Learned estimates of DFT results (not first-principles results):

ML-r2SCAN meta-GGA run on K3OPS3 (Cmc21, orthorhombic), (100) face, from the bulk band edges finished: E_vac − E_VBM = 4.5 eV
ML-r2SCAN meta-GGA run on strontium hafnate (SrHfO3) (Pm-3m, cubic), (210) face, from the bulk band edges finished: E_vac − E_VBM = 4.8 eV
ML-HSE06 hybrid DFT run on MoO12Y6 (R-3, rhombohedral), (11-20) face, from the bulk band edges finished: E_vac − E_VBM = 4.9 eV
ML-r2SCAN meta-GGA run on Al2As2Ca (R-3m, rhombohedral), (10-14) face, from the bulk band edges finished: E_vac − E_VBM = 3.3 eV
ML-HSE06 hybrid DFT run on GeMn2Te3 (Cmc21, orthorhombic), (110) face, from the bulk band edges finished: E_vac − E_VBM = 5.4 eV
ML-HSE06 hybrid DFT run on BaFFeTe (P4/nmm, tetragonal), (102) face, from the bulk band edges finished: E_vac − E_VBM = 3.8 eV
ML-HSE06 hybrid DFT run on copper antimony ditelluride (CuSbTe2) (P3m1, trigonal), (10-10) face, from the bulk band edges finished: E_vac − E_VBM = 4.9 eV
ML-HSE06 hybrid DFT run on Ag2CuO12P4 (P-1, triclinic), (011) face, from the bulk band edges finished: E_vac − E_VBM = 8.1 eV
ML-r2SCAN+rVV10 run on AsCa3Sb (Cmce, orthorhombic), (130) face, from the bulk band edges finished: E_vac − E_VBM = 3.5 eV
ML-r2SCAN meta-GGA run on As2Be (P21/c, monoclinic), (101) face, from the bulk band edges finished: E_vac − E_VBM = 4.9 eV
ML-HSE06 hybrid DFT run on Gd2O14STe4 (P-1, triclinic), (010) face, from the bulk band edges finished: E_vac − E_VBM = 7.6 eV
ML-HSE06 hybrid DFT run on AlCuSe4Zn2 (I-42m, tetragonal), (110) face, from the bulk band edges finished: E_vac − E_VBM = 6.1 eV
ML-HSE06 hybrid DFT run on Ra2Bi2O5 (C2/m), (001) surface, from the bulk band edges finished: E_vac − E_VBM = 4.4 eV
ML-HSE06 hybrid DFT run on B6O18Ra7Sn (R-3, rhombohedral), (11-20) face, from the bulk band edges finished: E_vac − E_VBM = 4.5 eV
ML-r2SCAN meta-GGA run on Ag2MgSSe3Si (Cm, monoclinic), (010) face, from the bulk band edges finished: E_vac − E_VBM = 5.8 eV
ML-r2SCAN+rVV10 run on As4InKRbSb (P21, monoclinic), (001) face, from the bulk band edges finished: E_vac − E_VBM = 2.8 eV